Rough figures, taken from calculations and perturbed at random.

The value we adopt for the approximate HSE06 + spin-orbit coupling electron barrier from the first layer into the second of a GaP0.25As0.75/Al0.5In0.5P heterostructure, coherently strained to (001)-oriented GaAs is about 0.11 eV.
Estimated solute-vacancy binding energy (positive if they attract) for migration of the Cr_Ru–V_Ru pair in hcp Ru (approximate r²SCAN): -0.02 eV.
Result for Zr migration by the interstitial mechanism in AlAs (F-43m, zinc-blende, charge +1, unpaired electrons: 3) (remark: If the spin changes on the way, to 1 unpaired electrons, the barrier in r2SCAN could be as low as 1.82 eV), approximate HSE06 level, migration barrier (in all three dimensions): about 2.3 eV.
Q: What is the approximate r²SCAN segregation energy (from the interior of AlN) for substitutional O on the N site at the AlN/GaN(0001) interface (2D concentration of 2.85×10¹⁴ atoms per cm²)? A: -0.5 eV.
Within approximate r²SCAN+rVV10 with HSE06 band edges, the valence offset (film less substrate) for a SiO2(001) [P41212]/ThSiO4(110) heterostructure comes to -1.3 eV.
Using approximate HSE06, we find that the binding energy (positive if they attract) (Fermi level at mid-gap) for a complex of an O vacancy and a substitutional P impurity at the Ge site (V_O–P_Ge) in hexagonal GeO2 is -1.1 eV.
Turning to a complex of a Si vacancy and a substitutional Al impurity at the Si site (V_Si–Al_Si) in 3C-SiC (remark: Al_Si–v_Si(-1) can rearrange into a lower defect; Al_Si–v_Si can rearrange into a lower defect), the approximate HSE06 transition level below conduction band (-1/-2) amounts to 0.20 eV.
The entry for R-3 CaSnO3(0001) on P4/nmm Bi2OS2(001) records the approximate r²SCAN+rVV10 with HSE06 band edges conduction offset (film less substrate) as about 3.4 eV.
With exchange and correlation described by approximate HSE06, the binding energy (positive if they attract) (between neutral defects) for a complex of a substitutional C impurity at the O site and a substitutional C impurity at the O site (C_O–C_O) in monoclinic ZrO2 (remark: a level of C_O–C_O may be missing) is 4.54 eV.
The transition level below conduction band (+2/0) that approximate HSE06 assigns to a complex of a F interstitial defect and a substitutional Bi impurity (F_i–Bi_Si) in c-Si is 1.8 eV.
Within approximate r²SCAN, the solute-vacancy binding energy (positive if they attract) for migration of the Nb_Al–V_Al pair in fcc Al comes to about 0.14 eV.
For the work of separation of Au2O3(010) on top of RbCaF3(110), approximate r²SCAN+rVV10 yields 1.8 J/m².
Modelling C on N's site next to a vacancy of B in BN (F-43m) (remark: C_N–v_B(+1) can rearrange into a lower defect; C_N–v_B can rearrange into a lower defect) with approximate HSE06, one finds that the binding energy (positive if they attract) (C_N(+1) + v_B(0) → C_N–v_B(+1)) is 1.63 eV.
For a SrWO4(112)/trigonal La2O3(0001) heterostructure, we find the approximate r²SCAN+rVV10 with HSE06 band edges conduction offset (film less substrate) to be -0.3 eV.
